Properties predicted by machine learning (not first-principles results):

crystal, symmetry, system, functional, remark, result
Al (111) bonded to wurtzite-structured ZnO (11−20), -, -, ML-r2SCAN+rVV10, this method failed a lab check, work of separation 1.53 J/m²
orthorhombic CoGaZn, "Imma, orthorhombic", -, ML-r2SCAN meta-GGA, -, shear modulus 69 GPa
amorphous SiO2/HfO2 stack with an oxide layer whose cations are 75% cesium and 25% phosphorus, -, -, ML-r2SCAN meta-GGA, a learned potential made the glass; this method failed a lab check; the HfO2 is largely crystalline, threshold shift -1.812 V
trigonal C4NbTi4, "P3m1, trigonal", (10-10) surface, ML-r2SCAN meta-GGA, -, surface energy 2.57 J/m²
Y6Ga23P, Fm-3m, "neutral P vacancy, P-rich", ML-r2SCAN meta-GGA, -, formation energy 2.23 eV
Bi2TiO5, P4mm, -, ML-r2SCAN meta-GGA, -, mean electron effective mass 0.44 electron masses
monoclinic Ag3Bi2F11Rb, "Cm, monoclinic", -, ML-r2SCAN+rVV10, -, plasma frequency 0.43 eV
monoclinic MgNiO4Pd, "P2/m, monoclinic", -, ML-r2SCAN+U, -, formation energy -1.45 eV per atom
Sr2HfF8, I-42m, (110) surface, ML-r2SCAN meta-GGA, -, ionization potential 8.52 eV
orthorhombic BaHLi2P, "Cmcm, orthorhombic", -, ML-r2SCAN meta-GGA, -, estimated band gap 1.54 eV
K2RbNi6Ge3Sb3O21, R-3, -, ML-r2SCAN+U+rVV10, -, shear modulus 39.5 GPa
RbNbTe2, P-6m2, -, ML-r2SCAN+rVV10, -, mean electron effective mass 0.65 electron masses